Properties predicted by machine learning for known or invented materials.

compound & space group & theory & result \\
\hline
Sr$_{3}$La$_{7}$Cr$_{7}$Ti$_{3}$O$_{30}$ & P1, triclinic & ML-r²SCAN+U shifted to the HSE06 gap & Abbe number 23.1 \\
C$_{20}$K$_{22}$CuBr$_{4}$O$_{8}$ & P$\bar{1}$, triclinic & ML-r²SCAN+rVV10 & splitting between the top valence band and the next same-spin band 0.390 eV \\
MnSc16Ge15O56 & R-3m & ML-r2SCAN & F$_{vib}$(298 K) 56 meV atom⁻¹ \\
Hf$_{3}$Sc$_{2}$Ni$_{10}$O$_{19}$ & P3, trigonal & ML-r²SCAN+U shifted to the HSE06 gap & limiting efficiency of a 0.5-micrometre-thick solar cell based on the direct absorption spectrum 0.0 % \\